Surrogate-model predictions

4H-SiC (P63mc), Se substituting for C beside a P_C substitution | surrogate HSE06 | binding energy with the Fermi level at the valence band's top -0.9 eV
quartz (SiO2) (P3221), complex of a vacancy on the silicon site and a K_i interstitial | ML-estimated HSE06 (remark: shallow levels aren't counted) | transition level for 0/-1 relative to the VBM 3.03 eV